Surrogate-model predictions

gallium mononitride, Cu in an interstitial position neighboring Si on the N site
functional: surrogate HSE06 hybrid DFT
binding energy (positive if they attract) (between neutral defects): 2.93 eV